According to ML-r²SCAN, amorphous Mg42In38S20 oxide (remark: a learned potential made the glass) has a static dielectric constant of 11.4.

At the ML-r²SCAN level, amorphous Si95Ba5 oxynitride with 77% N (remark: a learned potential made the glass) shows a static dielectric constant of 8.2.

According to ML-r²SCAN, amorphous Zn41Sn29Nb19Ge11 oxide (remark: a learned potential made the glass) has a static dielectric constant of 15.3.

According to ML-r²SCAN, melt-quenched amorphous 38Al₂O₃-35HfO₂-19SiO₂-8La₂O₃ (mol%) (remark: a learned potential made the glass) has a static dielectric constant of 12.0.

According to ML-r²SCAN, melt-quenched amorphous 79.5HfO₂-20.5Ga₂O₃ (mol%) (remark: a learned potential made the glass) has a static dielectric constant of 16.5.

According to ML-r²SCAN, melt-quenched amorphous 76Nb₂O₅-24Y₂O₃ (mol%) (remark: a learned potential made the glass) has a static dielectric constant of 22.0.

At the ML-r²SCAN level, melt-quenched amorphous 29.8In₂O₃-47.3SnO₂-22.9Al₂O₃ (mol%) (remark: a learned potential made the glass) shows a static dielectric constant of 13.6.

According to ML-r²SCAN, melt-quenched amorphous 27.4Ta₂O₅-36.9SiO₂-35.7HfO₂ (mol%) (remark: a learned potential made the glass) has a static dielectric constant of 11.9.

At the ML-r²SCAN level, melt-quenched amorphous 48SrO-26TiO₂-26HfO₂ (mol%) (remark: a learned potential made the glass) shows a static dielectric constant of 15.5.

At the ML-r²SCAN level, melt-quenched amorphous 36WO₃-36ZrO₂-28BaO (mol%) (remark: a learned potential made the glass) shows a static dielectric constant of 13.9.

At the ML-r²SCAN level, amorphous H34Si52N7B7 at 1.886 g/cm³ (remark: a learned potential made the glass) shows a static dielectric constant of 10.5.

At the ML-r²SCAN level, melt-quenched amorphous 65.1HfO₂-16.3Al₂O₃-18.6MgO (mol%) (remark: a learned potential made the glass) shows a static dielectric constant of 15.3.

According to ML-r²SCAN, melt-quenched amorphous Nb₀.₅₈Si₀.₄₂O₂.₀₂₆N₀.₁₇₆ (remark: a learned potential made the glass) has a static dielectric constant of 12.2.

According to ML-r²SCAN, melt-quenched amorphous Si₇₇H₁₄O₉ (ρ = 2.207 g/cm³) (remark: a learned potential made the glass) has a static dielectric constant of 13.1.

At the ML-r²SCAN level, amorphous Si73Al27 oxynitride with 37% N (remark: a learned potential made the glass) shows a static dielectric constant of 6.68.

At the ML-r²SCAN level, amorphous Ga64La28B8 oxide (remark: a learned potential made the glass) shows a static dielectric constant of 14.6.

At the ML-r²SCAN level, amorphous P95Fe5 oxynitride with 80% N (remark: a learned potential made the glass) shows a static dielectric constant of 8.1.

At the ML-r²SCAN level, melt-quenched amorphous Si₀.₄₄Ge₀.₃₁Y₀.₂₅O₀.₉₅₇N₀.₆₁₂ (remark: a learned potential made the glass) shows a static dielectric constant of 10.8.

According to ML-r²SCAN, melt-quenched amorphous 46HfO₂-28SiO₂-13MgO-13SrO (mol%) (remark: a learned potential made the glass) has a static dielectric constant of 12.1.

According to ML-r²SCAN, amorphous Lu49K26P25 oxide (remark: a learned potential made the glass) has a static dielectric constant of 9.9.

At the ML-r²SCAN level, amorphous Ta94Pb6 oxide (remark: a learned potential made the glass) shows a static dielectric constant of 19.7.

According to ML-r²SCAN, melt-quenched amorphous 83SnO₂-14GeO₂-3PbO (mol%) (remark: a learned potential made the glass) has a static dielectric constant of 14.3.

At the ML-r²SCAN level, melt-quenched amorphous ZrO₀.₃₆₄N₁.₀₉₁ (remark: a learned potential made the glass) shows a static dielectric constant of 30.5.

According to ML-r²SCAN, melt-quenched amorphous 75.8MgO-13Al₂O₃-11.2Ta₂O₅ (mol%) (remark: a learned potential made the glass) has a static dielectric constant of 12.1.